ML estimates for materials that may not exist (not calculations).

Calculations on a neutral N vacancy in BeTiN2 (Pnma) (N-rich) with ML-r2SCAN yield a ΔEf of 2.91 eV. Calculations on the (110) face of Ca2CoCrN4 (Pmn21) (from the bulk band edges) with ML-r2SCAN yield an ionization energy of 2.43 eV. With ML-r2SCAN, we obtain for SrGeN2 (P4mm) an optical dielectric constant of 5.28. With ML-r²SCAN+rVV10, we obtain for C14H10Cl3NO4 (C2) an effective mass of electrons of 8.2 m0. Calculations on the (001) face of Cu2CdSiTe2Se2 (C2) (from the bulk band edges) with ML-HSE06 yield an ionization energy of 5.24 eV. With ML-r2SCAN, we obtain for NaLuF4 (P3) a low-frequency dielectric constant of 9.2. With ML-r2SCAN, we obtain for Zn2HfO4 (Pnnm) a hole effective mass of 1.76 m0. With ML-r2SCAN, we obtain for V_Mg[0] in CaMgAg2Au4 (R-3m) (Mg-rich chemical potentials) a ΔEf of 1.83 eV. Calculations on MgMoS4 (P-42m) with ML-r²SCANh yield a low-frequency dielectric constant of 6.06. With ML-r2SCAN, we obtain for the (100) face of AlGa3Cu4Bi4O16 (Pnma) (from the bulk band edges) an ionization energy of 5.44 eV. With ML-r²SCAN+U, we obtain for NiAl3V4O16 (P1) a bulk modulus K of 110 GPa. Calculations on Al2TeSe2 (I41md) with ML-r2SCAN yield a hole effective mass of 2.16 m0. Calculations on Hf3Se (C222) with ML-r2SCAN yield a room-temperature resistivity of 96 μΩ-cm. With ML-r²SCAN+rVV10 with HSE06 band edges, we obtain for B4C(010) contacted by Ti(0001), fit 2 (remark: this method failed a lab check) an n-type SBH of 2.22 eV. With ML-HSE06, on the structure from r²SCAN+U, we obtain for Lu8Si3Ni4GeO24 (P21/c) an optical dielectric constant of 3.69. Calculations on amorphous Al35Y32Si17B16 oxide with ML-r²SCAN+rVV10 (remark: a learned potential made the glass) yield a formation energy relative to the pure elements of -3.30 eV per atom. With an ML model of a dielectric-dependent hybrid+SOC, we obtain for LaScO3/La0.5Bi0.5ScO3 on Sr0.5Ca0.5Zr0.75Ti0.25O3(001) (remark: this method failed a lab check) a valence band offset of LaScO3 with respect to La0.5Bi0.5ScO3 of -0.81 eV. Calculations on Ge0.06As0.33Se0.61 glass with an ML model of a learned potential yield a density of 4.17 g/cm^3. Calculations on Rh5GaB2 (Immm) with ML-r²SCAN+rVV10 yield a formation energy of -0.36 eV per atom. With ML-r²SCAN+rVV10 with HSE06 band edges, we obtain for V_Sn in Th3Mg6Sn6Sb7As9 (C2) (remark: further charges may be stable) a charge-state transition level (+1/0) referenced to the VBM of 0.23 eV. Calculations on Ca2ZrIr4Zn3 (P-4m2) with ML-r2SCAN yield a bare plasma frequency ωpl of 3.00 eV. With ML-r²SCAN with HSE06's shift, we obtain for Ti0.84Sc0.13Zr0.03O1.935 glass (remark: a learned potential made the glass; this method failed a lab check) a predicted optical band gap Eg from the Tauc plot of 4.07 eV. Calculations on Ca3Ta2S4O4 (P1) with ML-HSE06 yield an optical dielectric constant of 5.15. Calculations on Fe10Sb2Mo5W (R-3m) with ML-r2SCAN yield a shear elastic modulus of 78 GPa.